Estimated by a model fitted to DFT

The O interstitial immediately neighbouring Al at a site normally held by Si in α-quartz SiO2 was studied in ML-HSE06, where its binding energy (positive if they attract) (Al_Si(-1) + O_i(0) → Al_Si–O_i(-1)) equals 0.21 eV.
Nitrogen replacing a phosphorus atom paired with yttrium on the gallium site in zinc-blende GaP in F-43m was studied in surrogate HSE06, where its binding energy (positive if they attract) (between neutral defects) equals 0.61 eV.
Interstitial Cl directly beside substitutional N on the C site in 4H-SiC was studied in surrogate HSE06, where its pair binding energy at total charge +2 equals -0.26 eV.
Carbon replacing a nitrogen atom next to fluorine on the nitrogen site in wurtzite GaN in P63mc was studied in ML-HSE06, where its binding energy in the neutral charge state equals 2.5 eV.
Within estimated HSE06, one O atom in place of a host N atom with Na at a site normally held by B as its nearest neighbour in cubic BN is found to have a fixed-charge binding energy (q = +1) of 2.07 eV.
Within ML-estimated HSE06, a single Be atom replacing Hf directly beside Ca occupying one Hf site in Hf0.5Zr0.5O2 in hafnia's polar orthorhombic form, with Hf and Zr in alternate (001) planes is found to have a binding energy (positive if they attract) (between neutral defects) of 1.76 eV.
Within ML-HSE06, a single K atom replacing Zn in the first coordination shell of an interstitial K atom in wurtzite ZnO is found to have a binding energy (positive if they attract) (between neutral defects) of 3.24 eV.
Within surrogate HSE06, a single Co interstitial as a nearest neighbour of Bi occupying one Ge site in germanium is found to have a Fermi-level-dependent binding energy at mid-gap of -0.34 eV.
Within estimated HSE06, a single S atom replacing O and Si substituting for Zr on neighbouring sites in monoclinic ZrO2 is found to have a Fermi-level-dependent binding energy at the host's own trapped hole's level of 1.85 eV.
A nearest-neighbor pair of a W atom occupying a Ga site and Ba substituting for Ga in zinc-blende GaAs was studied in ML-HSE06, where its complex binding energy for total charge -1 equals 0.24 eV.
Rhenium replacing a hafnium atom next to a tin atom occupying a hafnium site in m-HfO2 was studied in ML-predicted HSE06, where its binding energy (positive if they attract) (Re_Hf(-2) + Sn_Hf(-2) → Re_Hf–Sn_Hf(-4)) equals -0.63 eV.
A nearest-neighbor pair of a N interstitial and Mn substituting for Sn in rutile SnO2 in P42/mnm was studied in surrogate HSE06, where its fixed-charge binding energy for Mn_Sn(0) + N_i(+1) → Mn_Sn–N_i(+1) equals 0.79 eV.
As in place of one N atom next to W substituting for Al in wurtzite AlN was studied in surrogate HSE06, where its binding energy (positive if they attract) (As_N(0) + W_Al(+1) → As_N–W_Al(+1)) equals 0.86 eV.
Within ML-estimated HSE06, Mg on Be's site next to Si on Be's site in alpha-BeO is found to have a binding energy of the 0 complex of 0.57 eV.
Within ML-HSE06, the F_Si-Ni_i pair in silicon is found to have a binding energy for F_Si(+1) + Ni_i(0) → F_Si–Ni_i(+1) of 0.78 eV.
Within ML-estimated HSE06, As on Al's site next to Fe on Al's site in α-Al2O3 is found to have an association energy for As_Al(-2) + Fe_Al(-1) → As_Al–Fe_Al(-3) of -0.26 eV.